## C15H9I2N (P-1)
ML-r²SCAN with spin–orbit coupling results
conduction-electron spin splitting: 0.0 meV

## triclinic C11H11Fe2NO7S2 (P-1)
ML-r²SCAN with spin–orbit coupling results
conduction-electron spin splitting: 0.0 meV

## triclinic H12Se3S9I4N8 (P1)
ML-r²SCAN with spin–orbit coupling results
conduction-electron spin splitting: 6.1 meV

## monoclinic Rb9Na3Al2Mo6S27 (P21)
ML-r²SCAN with spin–orbit coupling results
conduction-electron spin splitting: 0.1 meV

## Zn2TeS (P2/c)
ML-r²SCAN with spin–orbit coupling results
conduction-electron spin splitting: 0.0 meV

## CaSi3AsIO8 (P-1)
ML-r²SCAN with spin–orbit coupling results
conduction-electron spin splitting: 0.0 meV

## wurtz-stannite Cu2MgSiS4
ML-r²SCAN with spin–orbit coupling results
conduction-electron spin splitting: 0.0 meV

## triclinic Rb3LiYLu3O8 (P1)
ML-r²SCAN with spin–orbit coupling results
conduction-electron spin splitting: 0.0 meV

## Ca2BiAsO6 (C2/m)
ML-r²SCAN with spin–orbit coupling results
conduction-electron spin splitting: 0.0 meV

## Sc2VCd3PO11 (I-4m2)
ML-r²SCAN with spin–orbit coupling results
conduction-electron spin splitting: 0.0 meV

## triclinic Cu10H14NiY8O2 (P-1)
ML-r²SCAN with spin–orbit coupling results
conduction-electron spin splitting: 0.0 meV

## monoclinic Ba2MnO2Br2 (C2/m)
ML-r²SCAN with spin–orbit coupling results
conduction-electron spin splitting: 0.0 meV